Surrogate-model predictions

## R-3m As(0001) on P6/mmm ZrB2(0001)
surrogate r2SCAN+rVV10 results
work of separation: 2.15 J/m²

## rhombohedral RbLaSe2(11-20)/rhombohedral Sr3V2O8(01-12) interface
surrogate r2SCAN+rVV10 results
work of separation: 0.8 J/m²